A fitted model's guesses for known or invented materials (not first-principles results).

- LaPdSe [P4/nmm], (100) surface: ML-RPBE ΔE_O (RPBE) -1.12 eV